Machine-learning estimates, not calculations

Q: What does ML-predicted HSE06 give for La at a Hf site next to Re at a Hf site in m-HfO2 (remark: shallow levels aren't counted)?
A: The E(+2/+1) − E_VBM is 2.11 eV.

Task: estimate the surrogate r2SCAN result for Cr interstitial with charge +3 in C (Fd-3m) (diamond-cubic).
Answer: migration energy 2.08 eV

Q: What does estimated HSE06 give for potassium in place of one zirconium atom paired with nitrogen on the oxygen site in monoclinic ZrO2?
A: The binding energy (positive if they attract) (K_Zr(-1) + N_O(+4) → K_Zr–N_O(+3)) is 2.83 eV.

Q: What does ML-estimated HSE06 give for an interstitial Li atom as a nearest neighbour of a vacancy on the Ga sublattice in wurtzite GaN?
A: The binding energy, neutral complex from neutral partners is 3.62 eV.

Q: What does ML-HSE06 give for Ba on Ga's site next to interstitial Ga in β-Ga2O3?
A: The binding energy for E_F pinned at mid-gap is 1.77 eV.

Q: What does ML-HSE06 give for C-site Ag paired with C-site vanadium in 4H-silicon carbide (remark: shallow levels aren't counted)?
A: The transition level above valence band (-1/-2) is 2.33 eV.

Task: estimate the ML-HSE06 result for an interstitial F atom directly beside Ag occupying one Si site in diamond cubic Si.
Answer: stabilization energy of the pair in Ag_Si(-1) + F_i(+1) → Ag_Si–F_i(0) 1.11 eV

Q: What does surrogate HSE06 give for Al on Zr's site next to I on O's site in Hf0.5Zr0.5O2 in hafnia's polar orthorhombic form, with Hf and Zr in alternate (001) planes (remark: shallow levels aren't counted)?
A: The +4/+2 level relative to the VBM is 1.03 eV.

Task: estimate the surrogate HSE06 result for a nearest-neighbor pair of W in place of one Al atom and a Li_Al substitution in wurtzite AlN (P63mc) (remark: shallow levels aren't counted).
Answer: 0/-1 thermodynamic level (from VBM) 3.46 eV

Q: What does estimated HSE06 give for one Cu atom in an interstitial position adjacent to one Ga atom in place of a host O atom in α-quartz SiO2 (P3221) (remark: shallow levels aren't counted)?
A: The ε(+2/+1) referenced to the valence band edge is 2.06 eV.

Task: estimate the ML-HSE06 result for a single Li interstitial as a nearest neighbour of one P atom in place of a host Al atom in α-Al2O3.
Answer: binding energy (attraction positive) for P_Al(0) + Li_i(+1) → P_Al–Li_i(+1) 0.57 eV

Task: estimate the ML-estimated HSE06 result for the Ag_B substitutional defect adjacent to the Na_B substitutional defect in h-BN (P63/mmc) (remark: shallow levels aren't counted).
Answer: transition level for +2/+1 relative to the VBM 0.11 eV

Q: What does ML-predicted HSE06 give for interstitial Re in the +3 charge state in MgO (Fm-3m) (rock-salt)?
A: The migration barrier is 1.64 eV.